A machine-learned model estimated all of the following values to approximate the stated functional; they are not calculations or measurements. Some random noise has been added.

For the bulk-to-interface transfer energy (dopant energy at the best interface site minus that in the semiconductor) of the Hf3Si2/Si(111) heterointerface hosting one Sc atom in an interstitial position (remark: an idealized interface), surrogate r2SCAN yields about -1.8 eV.
The predicted interface segregation energy (referenced to the dopant inside the semiconductor, negative if the best interface site attracts it) for the Mo/Ge(110) interface with P occupying one Ge site (remark: an idealized interface), using surrogate r2SCAN, is -1.9 eV.
Turning to the Sc_i defect at the interface of amorphous Ga2O3 on Si(001) (remark: an idealized interface; a learned potential made the glass), the surrogate r2SCAN segregation energy (energy change on moving the dopant from inside the semiconductor to its most stable interface site) amounts to -3.5 eV.
The minimum segregation energy (interface minus semiconductor interior, at the most favourable site) obtained with surrogate r2SCAN for the OsO2/SiGe(001) interface with the Mo interstitial (remark: an idealized interface) is -1.4 eV.
Question: For an interstitial Ti atom at an interface site in the amorphous TiO2/Ge(001) stack (remark: an idealized interface; a learned potential made the glass), what is the segregation energy per atom (most stable interface position minus a position inside the semiconductor) in surrogate r2SCAN? Answer: -5.39 eV.
In the case of the Bi/Si(001) interface with N occupying one Si site (remark: an idealized interface), the bulk-to-interface segregation energy from surrogate r2SCAN is -2.1 eV.
With exchange and correlation described by surrogate r2SCAN, the segregation energy for one Sb atom in place of a host Ge atom at the plane of contact between TaSi2 (CrSi2 type) and Ge(111) (remark: an idealized interface) is -1.0 eV.
